# Output of a DFT surrogate for materials that may not exist

Ni₇SiAs₂P₂ in No. 139; ML-HSE06; predicted energy gap: 0.0 eV